Output of a DFT surrogate for possibly hypothetical materials (not calculations)

Hg(AsF6)Cl (C2, no. 5) / ML-hybrid DFT (HSE06) / estimated minimum direct band gap 3.79 eV
SnBrF (Pnma, no. 62) / ML-DFT (r2SCAN) / estimated minimum direct band gap 3.32 eV
La9H8Se3Br3N14 (Pnma, no. 62) / ML-r2SCAN+rVV10 / estimated minimum direct band gap 2.30 eV
YNbO4 (Pnc2) / ML-hybrid DFT (HSE06) / estimated minimum direct band gap 5.15 eV
PbCu2GeS4 (Ama2, no. 40) / ML-hybrid DFT (HSE06) / estimated minimum direct band gap 2.12 eV
BeCdS2 (Cm, no. 8) / ML-hybrid DFT (HSE06) / estimated minimum direct band gap 3.32 eV
Na2PtRh2O6 (C2/m, no. 12) / ML-hybrid DFT (HSE06) / estimated minimum direct band gap 3.35 eV
BaMg2Cd2Te5 (P-4m2) / ML-DFT (r2SCAN) / estimated minimum direct band gap 1.69 eV
Y6O7F5 (P2, no. 3) / ML-r2SCAN+U / estimated minimum direct band gap 2.61 eV
La3NiGeS7 (P1, no. 1) / ML-hybrid DFT (HSE06) / estimated minimum direct band gap 2.34 eV
BaZnHf2N4 (Pc) / ML-DFT (r2SCAN) / estimated minimum direct band gap 2.46 eV
C11H21ScSi6 (P3m1, no. 156) / ML-hybrid DFT (HSE06) / estimated minimum direct band gap 4.31 eV
HgTi2O5 (P-1, no. 2) / ML-r2SCANh / estimated minimum direct band gap 3.60 eV
SnTa2O7 (Cm, no. 8) / ML-DFT (r2SCAN) / estimated minimum direct band gap 3.36 eV
CCl6N2 (P21/c, no. 14) / ML-hybrid DFT (HSE06) / estimated minimum direct band gap 4.50 eV
FrNi2H3S2O10 (C2/m) / ML-hybrid DFT (HSE06) / estimated minimum direct band gap 5.52 eV
RbHgS (I4/mmm, no. 139) / ML-hybrid DFT (HSE06) / estimated minimum direct band gap 2.55 eV
SrSi4O9 (P-6c2, no. 188) / ML-GW (G₀W₀@r2SCAN) / estimated minimum direct band gap 7.89 eV
Sn2FeSc2O6 (P2/m, no. 10) / ML-r2SCAN+U / estimated minimum direct band gap 1.24 eV
Tl3SiTe3 (P-1, no. 2) / ML-hybrid DFT (HSE06) / estimated minimum direct band gap 1.42 eV
SrY2TiN4 (Pbcn, no. 60) / ML-hybrid DFT (HSE06) / estimated minimum direct band gap 2.51 eV
Rb2LiAsS4 (Fddd) / ML-r2SCAN+rVV10 / estimated minimum direct band gap 2.40 eV
NaZnYS3 (Cm, no. 8) / ML-r2SCAN+rVV10 / estimated minimum direct band gap 2.81 eV
Ba2P2Se6 (P21/c, no. 14) / ML-r2SCAN+rVV10 / estimated minimum direct band gap 2.68 eV